Estimates for ideal, clean interfaces

Within ML-predicted r²SCAN+rVV10, a NbAs2 (20-1)/TiH2 (101) stack is found to have a work per unit area to separate the interface into two free surfaces of 2.06 J/m². a Nb3S4 (11-20)/monoclinic MoO2 (100) stack was studied in ML-predicted r²SCAN+rVV10, where its work per unit area to separate the interface into two free surfaces equals 0.63 J/m². a TiB2 (10-12)/AlB2 (10-11) stack was studied in ML-predicted r²SCAN+rVV10, where its work per unit area to separate the interface into two free surfaces equals 3.71 J/m². Within ML-predicted r²SCAN+rVV10, a Nb3Se4 (10-10)/ScPd3 (110) stack is found to have a work per unit area to separate the interface into two free surfaces of 1.91 J/m². Within ML-predicted r²SCAN+rVV10, a ZrSiSe (001)/Cs2PbCl6 (100) stack (remark: this method failed a lab check: work of separation) is found to have a work per unit area to separate the interface into two free surfaces of 0.19 J/m². Within ML-predicted r²SCAN+rVV10, a ThSe (100)/LaB6 (111) stack is found to have a work per unit area to separate the interface into two free surfaces of 1.52 J/m². a Cu3Al (100)/BaSi2O5 (100) stack was studied in ML-predicted r²SCAN+rVV10 (remark: this method failed a lab check: work of separation), where its work per unit area to separate the interface into two free surfaces equals 0.42 J/m². Within ML-predicted r²SCAN+rVV10, the rock salt-structured MgO (001)/Sr (001) interface (remark: this method failed a lab check: a work of adhesion's change between two substrates) is found to have a reversible work per unit area to separate the interface into two free surfaces of 0.24 J/m². a Ca2Ge (100)/HgCdTe2 (001) [zincblende (100)] stack was studied in ML-predicted r²SCAN+rVV10, where its work per unit area to separate the interface into two free surfaces equals 1.28 J/m². a RuSi (110)/ZrMo2O8 (001) stack was studied in ML-predicted r²SCAN+rVV10, where its work per unit area to separate the interface into two free surfaces equals 1.18 J/m². Within ML-predicted r²SCAN+rVV10, Fm-3m ScSe(100) on P4/nmm Ta2Se(001) is found to have a work per unit area to separate the interface into two free surfaces of 0.46 J/m². Within ML-predicted r²SCAN+rVV10, Pm-3m BaNbO3(111) on Fm-3m CaSe(100) (remark: this method failed a lab check: work of separation) is found to have a work per unit area to separate the interface into two free surfaces of 0.87 J/m². Within ML-predicted r²SCAN+rVV10, Immm Rb2PtS2(013) on R-3m AgInO2(01-12) is found to have a work per unit area to separate the interface into two free surfaces of 0.86 J/m². P4/mmm NbIr(100) on Fm-3m Pd(111) was studied in ML-predicted r²SCAN+rVV10, where its work per unit area to separate the interface into two free surfaces equals 4.79 J/m². Within ML-predicted r²SCAN+rVV10, a PtS (100)/SrF2 (111) stack is found to have a work per unit area to separate the interface into two free surfaces of 0.59 J/m². Pm-3m VTc(111) on Fd-3m Si(110) was studied in ML-predicted r²SCAN+rVV10 (remark: this method failed a lab check: work of separation), where its work per unit area to separate the interface into two free surfaces equals 4.66 J/m². Within ML-predicted r²SCAN+rVV10, R-3m Ti5Al2C3(0001) on Pm-3m LaPb3(111) is found to have a work per unit area to separate the interface into two free surfaces of 2.7 J/m². Within ML-predicted r²SCAN+rVV10, the wurtzite-structured BeO (10−10)/Li (110) interface (remark: this method failed a lab check: a work of adhesion's change between two substrates) is found to have a reversible work per unit area to separate the interface into two free surfaces of 0.65 J/m². a TaN (11-20) (P-62m)/RbLaS2 (10-14) stack was studied in ML-predicted r²SCAN+rVV10 (remark: this method failed a lab check: work of separation), where its work per unit area to separate the interface into two free surfaces equals 0.78 J/m². a KCl (100)/BPO4 (100) stack was studied in ML-predicted r²SCAN+rVV10, where its work per unit area to separate the interface into two free surfaces equals 0.19 J/m². a TeO3 (01-12)/Y2Ti2O7 (100) stack was studied in ML-predicted r²SCAN+rVV10, where its work per unit area to separate the interface into two free surfaces equals 2.25 J/m². an AlO2H (100)/Na2PtO2 (011) stack was studied in ML-predicted r²SCAN+rVV10, where its work per unit area to separate the interface into two free surfaces equals 0.57 J/m². an Ag (110)/ZrN (100) stack was studied in ML-predicted r²SCAN+rVV10, where its work per unit area to separate the interface into two free surfaces equals 1.6 J/m². Within ML-predicted r²SCAN+rVV10, P-62m Pt2Ge(10-10) on P3121 BiPO4(10-10) (remark: this method failed a lab check: work of separation) is found to have a work per unit area to separate the interface into two free surfaces of 0.81 J/m². a Bi2Ru2O7 (111)/Li3P (0001) stack was studied in ML-predicted r²SCAN+rVV10 (remark: this method failed a lab check: work of separation), where its work per unit area to separate the interface into two free surfaces equals 1.18 J/m². P4/mbm Hf3Si2(110) on P4/mmm NbIr(101) was studied in ML-predicted r²SCAN+rVV10, where its work per unit area to separate the interface into two free surfaces equals 4.58 J/m². Within ML-predicted r²SCAN+rVV10, an ErMg (100)/Nb3Ge (111) stack is found to have a work per unit area to separate the interface into two free surfaces of 3.04 J/m². Within ML-predicted r²SCAN+rVV10, I41/amd Sn(101) on Pnma SrZnO2(100) (remark: this method failed a lab check: work of separation) is found to have a work per unit area to separate the interface into two free surfaces of 0.75 J/m². a NdGa2 (0001)/HfMo2 (100) stack was studied in ML-predicted r²SCAN+rVV10, where its work per unit area to separate the interface into two free surfaces equals 3.75 J/m². Fm-3m ScSb(100) on I4/mmm Na4OI2(001) was studied in ML-predicted r²SCAN+rVV10 (remark: this method failed a lab check: work of separation), where its work per unit area to separate the interface into two free surfaces equals 0.25 J/m². an IrGe4 (10-11)/AuZn (100) stack was studied in ML-predicted r²SCAN+rVV10, where its work per unit area to separate the interface into two free surfaces equals 2.09 J/m². a Li (110)/Pd3Sn (100) stack was studied in ML-predicted r²SCAN+rVV10, where its work per unit area to separate the interface into two free surfaces equals 3 J/m².